Machine-learning estimates, not calculations

| formula | method | remark | work of separation [J/m²] |
|---|---|---|---|
| P63/mmc Ti(10-10) covered by Pm-3m ErMg(100) | ML-predicted r²SCAN+rVV10 | - | 2.83 |
| Pnma Co2Si(100) covered by Pm-3m ZrRu(110) | ML-predicted r²SCAN+rVV10 | - | 4.45 |
| Pm-3m TiIr3(110) on I4/mmm Y2BiO2(103) | ML-predicted r²SCAN+rVV10 | - | 2.23 |
| I4/mmm Ca2ZnN2(001) covered by P63/mmc NbSe2(0001) | ML-predicted r²SCAN+rVV10 | this method failed a lab check: work of separation | 0.85 |
| Fm-3m LiBr(100) covered by Pm-3m HfRu(110) | ML-predicted r²SCAN+rVV10 | this method failed a lab check: work of separation | 0.55 |
| V(110)/BaO(110) (rock salt structure) interface | ML-predicted r²SCAN+rVV10 | this method failed a lab check: a work of adhesion's change between two substrates | 1.84 |
| P63/mmc Co(0001) covered by Pm-3m ThRh3(100) | ML-predicted r²SCAN+rVV10 | - | 4.16 |
| I4/mcm Ta2B(001) covered by Cmcm LaRh(001) | ML-predicted r²SCAN+rVV10 | - | 3.06 |
| P4/nmm LaCuOS(101) covered by I4/mmm BaO2(001) | ML-predicted r²SCAN+rVV10 | - | 0.79 |
| Zn(0001)/IrO2(101) (rutile structure) interface | ML-predicted r²SCAN+rVV10 | this method has passed no lab check, and failed one on pairs that react | 2.16 |
| R3m InSe(0001) covered by Pnma SrGd2O4(001) | ML-predicted r²SCAN+rVV10 | - | 0.35 |
| R3c BiAlO3(11-20) covered by Fm-3m PrH2(110) | ML-predicted r²SCAN+rVV10 | this method failed a lab check: work of separation | 2.7 |